Output of a DFT surrogate for known or invented materials.

## glassy Ti0.49Al0.29Si0.22
ML-r²SCAN results
remark: a learned potential made the glass; the modulus is about 15% above a fully relaxed glass's
E: 143 GPa

## In0.875Al0.125As0.375P0.625–Al0.8125Ga0.1875As0.75Sb0.25 heterointerface, strained to InP (001)
ML-HSE06 + spin-orbit coupling results
remark: this method failed a lab check
barrier height for holes going from In0.875Al0.125As0.375P0.625 to Al0.8125Ga0.1875As0.75Sb0.25: -0.24 eV

## triclinic AsMg30MnO32 (P1, triclinic)
ML-r²SCAN results
effective hole mass: 14.0 m₀

## tetragonal Ba2O7PtSi2 (P-421m, tetragonal)
ML-r2SCAN+rVV10 results
E_form: -2.78 eV per atom

## trigonal CaMg2P2 (P-3m1, trigonal), Ca(i) center
ML-HSE results
remark: further charges may be stable
(0/+) CTL above the VBM: 2.07 eV

## HfCo gate electrode on a-SiO2
ML-r²SCAN results
remark: a learned potential made the glass; this method failed a lab check
EWF: 3.70 eV

## amorphous Co82La18 oxide
ML-r2SCAN+rVV10 results
remark: a learned potential made the glass
E: 95 GPa

## orthorhombic Cu3Se2Te (Imm2, orthorhombic)
ML-r²SCAN results
predicted band gap: 0.00 eV

## BiMgVO5 (P21/c), Tm on Bi's site, in the growth that favours it most
ML-r2SCAN with HSE06 band edges results
remark: further charges may be stable
ΔH_f (E_F = E_VBM + E_g/2): 0.89 eV

## SbLiSe2 (I4/m)
ML-r2SCAN+rVV10 results
electron band mass: 0.37 m₀

## tetragonal BiCo2GaLa4Y2 (P4/mmm, tetragonal)
ML-r2SCAN+rVV10 results
plasma frequency ω_p: 3.04 eV

## CsYBe6Zn3Se11 (C2/m)
ML-evGW0 results
predicted band gap: 3.86 eV

## amorphous Si75Ni25 oxynitride with 19% N
ML-r2SCAN+rVV10 results
remark: a learned potential made the glass
material density: 2.86 g/cm3

## rhombohedral Ac2InSe (R-3m, rhombohedral)
ML-r2SCAN+rVV10 results
K_0: 50.0 GPa

## orthorhombic Co2Mg3N4 (Cmm2, orthorhombic)
ML-r²SCAN results
E_form: -0.38 eV per atom

## FePb gate electrode on a-HfO2
ML-r²SCAN results
remark: a learned potential made the glass; this method failed a lab check
EWF: 4.27 eV

## aluminum hafnium oxynitride glass (Hf/(Al+Hf) = 0.14, N/(N+O) = 0.47)
ML-r2SCAN+rVV10 results
remark: a learned potential made the glass
formation energy relative to the pure elements: -2.35 eV per atom

## GaO(NH2) (P2), (010) surface, from the bulk band edges
ML-HSE results
ionisation energy: 7.00 eV

## monoclinic CdO6V2 (C2/m, monoclinic), Ni(V) center
ML-HSE results
remark: further charges may be stable
(0/+) CTL above the VBM: 1.01 eV

## silicon aluminum oxynitride glass (Al/(Si+Al) = 0.09, N/(N+O) = 0.24)
ML-r2SCAN+rVV10 results
remark: a learned potential made the glass
material density: 2.51 g/cm3

## rhombohedral CaK2Te5Y2 (R3m, rhombohedral)
ML-r2SCAN+rVV10 results
predicted band gap: 1.40 eV

## silicon tantalum strontium oxynitride glass (Ta/(Si+Ta+Sr) = 0.2, Sr/(Si+Ta+Sr) = 0.11, N/(N+O) = 0.1)
ML-r²SCAN results
remark: a learned potential made the glass
predicted electronic gap counting tail states: 3.20 eV

## V2W5Mo5 (C2/m)
ML-r²SCAN results
E_form: -0.07 eV per atom

## orthorhombic Ba2Hg5Ni4 (Fmmm, orthorhombic)
ML-r²SCAN results
predicted band gap: 0.00 eV